Task: estimate the ML-r²SCAN result for the orthorhombic Rh8La2As (111) surface [Amm2, No. 38].
Answer: E_ads(C) from r2SCAN 1.14 eV

Task: estimate the ML model of the study of adsorption in HSE06 (starting from r2SCAN's structures) result for the rhombohedral La8NTe3S3 (10-11) surface [R-3m, No. 166].
Answer: H adsorption energy (HSE06) -1.09 eV

Task: estimate the ML-RPBE result for the (11-22) surface of FePt3O8 [P63mc].
Answer: RPBE adsorption energy of OH 0.57 eV

Q: What does ML-r²SCAN give for the orthorhombic MnCu2TeSe2 (101) surface [Imm2, No. 44]?
A: The E_ads(S) from r2SCAN is 0.16 eV.

Q: What does ML-RPBE give for the cubic NiBaB (110) surface [P2_13, No. 198]?
A: The ΔE_C (RPBE) is 2.41 eV.

Q: What does an ML model of the study of adsorption in HSE06 (starting from r2SCAN's structures) give for the (111) surface of Ta2RuPd6 [C2/m]?
A: The H adsorption energy (HSE06) is -0.78 eV.

Q: What does ML-RPBE give for the rhombohedral Co3Se8 (11-23) surface [R-3, No. 148]?
A: The ΔE_H (RPBE) is -0.07 eV.

Q: What does an ML model of the study of adsorption in HSE06+D4 (starting from r2SCAN's structures) give for the (011) surface of BaLaGaO4 [P212121]?
A: The HSE06-D4 E_ad of F is -0.11 eV.

Q: What does ML-r²SCAN give for the monoclinic RhNi3GaMg (001) surface [P2/m, No. 10]?
A: The E_ads(O) from r2SCAN is -0.24 eV.

Task: estimate the ML model of the study of adsorption in HSE06+D4 (starting from r2SCAN's structures) result for the tetragonal Ag4Y5La (211) surface [I4cm, No. 108].
Answer: HSE06-D4 E_ad of F -3.30 eV

Q: What does ML-r²SCAN give for the monoclinic Ag5B2 (111) surface [C2/c, No. 15]?
A: The E_ads(F) from r2SCAN is -1.23 eV.

Task: estimate the ML-RPBE result for the (100) surface of NaPt4As4 [I422].
Answer: ΔE_N (RPBE) 1.25 eV

Task: estimate the ML-r²SCAN result for the orthorhombic PdW2Zn (010) surface [Immm, No. 71].
Answer: E_ads(F) from r2SCAN -1.07 eV

Task: estimate the ML-BEEF-vdW, on RPBE's structures result for the (11-2) surface of Pt13Si2 [P-1].
Answer: ΔE_ads of O* (DFT, BEEF-vdW) 0.56 eV

Task: estimate the ML model of the study of adsorption in HSE06+D4 (starting from r2SCAN's structures) result for the tetragonal Sn4MoCr (110) surface [P4/mmm, No. 123].
Answer: HSE06-D4 E_ad of O -0.56 eV

Task: estimate the ML-RPBE result for the (100) surface of SnS [I-4m2].
Answer: RPBE adsorption energy of CO 0.00 eV

Q: What does ML-r²SCAN give for the trigonal ordered BSe0.5S0.5 (01-13) surface [P-3m1, No. 164]?
A: The r²SCAN adsorption energy of H2O is -1.03 eV.

Q: What does an ML model of the study of adsorption in HSE06 (starting from r2SCAN's structures) give for the cubic Pu4CuS8 (100) surface [F-43m, No. 216]?
A: The HSE06 adsorption energy of CO is -0.42 eV.

Q: What does ML-RPBE give for the hexagonal Al3Nb5B (10-10) surface [P6_3/mcm, No. 193]?
A: The ΔE_S (RPBE) is -2.58 eV.

Task: estimate the ML-BEEF-vdW, on RPBE's structures result for the cubic Ru2ScSb (110) surface [Fm-3m, No. 225].
Answer: ΔE_ads of C* (DFT, BEEF-vdW) 1.63 eV

Task: estimate the ML-RPBE result for the orthorhombic BiIn4HfP2 (130) surface [Cmcm, No. 63].
Answer: ΔE_Cl (RPBE) -1.29 eV

Q: What does ML-RPBE give for the (0001) surface of LaNiPtAl [R3m]?
A: The RPBE adsorption energy of CO is -1.47 eV.

Task: estimate the ML-r²SCAN result for the (0001) surface of Fe3C [R-3m].
Answer: r²SCAN adsorption energy of NH3 -1.08 eV

Task: estimate the ML-RPBE result for the monoclinic SnZnO3 (100) surface [P2_1/m, No. 11].
Answer: RPBE adsorption energy of CO -0.07 eV

Task: estimate the ML-RPBE result for the orthorhombic As2Te3 (100) surface [Cmc2_1, No. 36].
Answer: RPBE adsorption energy of CO 0.11 eV

Task: estimate the ML-BEEF-vdW, on RPBE's structures result for the monoclinic PtNa3As3 (001) surface [C2/m, No. 12].
Answer: ΔE_OH* (BEEF-vdW) -0.45 eV

Task: estimate the ML-RPBE result for the hexagonal Ir5Sc (0001) surface [P-62m, No. 189].
Answer: RPBE adsorption energy of CO -2.09 eV

Q: What does ML-RPBE give for the (100) surface of LuTe [Fm-3m]?
A: The ΔE_N (RPBE) is -0.18 eV.

Task: estimate the ML-RPBE result for the orthorhombic Ga12Ti2ZrHf2 (011) surface [Pmma, No. 51].
Answer: ΔE_N (RPBE) -0.74 eV

Q: What does ML-RPBE give for the (100) surface of LaSc2Zn6Ag18 [P4/mnc]?
A: The RPBE adsorption energy of CO is -0.86 eV.

Task: estimate the ML-r²SCAN result for the (20-1) surface of Zr2SeS2 [C2/m].
Answer: r²SCAN adsorption energy of CO -0.80 eV

Task: estimate the ML-r²SCAN result for the orthorhombic VMn5 (010) surface [Cmmm, No. 65].
Answer: E_ads(Cl) from r2SCAN -2.06 eV